Learned estimates of DFT results for known or invented materials

We ran ML-r²SCAN on BaGe11Au in Immm and found that its minimum unscreened ħω_p over polarizations is 1.69 eV.

We ran ML-r²SCAN on Sc$_9$Ta$_4$Ti$_3$N$_4$ in C2/m and found that its minimum unscreened ħω_p over polarizations is 1.43 eV.

We ran ML-r²SCAN on La$_6$ZnGa in I4/mmm and found that its minimum unscreened ħω_p over polarizations is 1.75 eV.

When La10Y2Al24BPd6 in R-3m is calculated with ML-r²SCAN, the minimum unscreened ħω_p over polarizations is 2.10 eV.